ML estimates (not first-principles results).

When monoclinic Ba$_{2}$Ti$_{3}$O$_{8}$ (space group Cm) is calculated with ML-r2SCANh, of the electrons alone, at long wavelengths, the birefringence is 0.15.
We ran ML-r2SCAN+U on rhombohedral CaMnB$_{2}$S$_{3}$O$_{3}$ (space group R$\bar{3}$) and found that its relative change in magnetic moment per unit volumetric strain, (dM/M)/(dV/V) is 0.3.
When trigonal Lu$_{2}$SnTe (space group P$\bar{3}$) is calculated with ML-r2SCAN+rVV10, the color coordinate L* is 70.
We ran ML-DFT-r2SCAN on TlAtF4 (space group Immm) and found that its phonon contribution to the Helmholtz free energy (T = 100 K) is 24 meV/atom.
When monoclinic Cu$_{2}$InSe$_{3}$ (space group C2/m) is calculated with ML-r2SCAN+rVV10, the (ρλ)_max (worst transport axis) is 69 ×10⁻¹⁶ Ω m².
When tetragonal In$_{4}$Ga$_{4}$Sn (space group I4/mmm) is calculated with ML-DFT-r2SCAN, the daylight transmittance of a 10 nm film is 10 %.
When Ba17Ca7Dy2O27 (space group Pm) is calculated with ML-DFT-r2SCAN, the single-crystal elastic constant C12 is 52 GPa.
When monoclinic La$_{4}$CuSi (space group C2/m) is calculated with ML-DFT-r2SCAN, the single-crystal elastic constant C33 is 55 GPa.
When monoclinic Ag$_{2}$AtF·H$_{2}$O (space group P2$_{1}$) is calculated with ML-r2SCAN+rVV10, the phonon contribution to the Helmholtz free energy (T = 298 K) is 49 meV/atom.
When monoclinic SrPdGa$_{2}$ (space group C2/m) is calculated with ML-DFT-r2SCAN, the Poisson's ratio σ is 0.31.
When the (11-1) surface of VSbO5 (space group C2/c) is calculated with ML-DFT-r2SCAN, the mean of the two principal surface stresses (tension positive) is -0.2 N/m.
When Sr2V2PbSe2S6 (space group P-1) is calculated with ML-r2SCAN+rVV10, the T$_{D}$ is 210 K.
When WNi3B2 (space group P6/mmm) is calculated with ML-DFT-r2SCAN, the resistivity–mean free path product along the best axis is 6.2 ×10⁻¹⁶ Ω m².
When tetragonal TiCrO (space group I4/mmm) is calculated with ML-DFT-r2SCAN, the R at λ = 450 nm is 49 %.
When tetragonal Sn$_{2}$IrAl (space group P4/mmm) is calculated with ML-DFT-r2SCAN, the ε$_{2}$ at 1.25 eV excluding the intraband (Drude) term is 27.
When hexagonal Sc$_{4}$W$_{2}$Sb$_{3}$C$_{3}$ (space group P$\bar{6}$) is calculated with ML-DFT-r2SCAN, the Fermi-level density of states is 0.43 per eV per atom.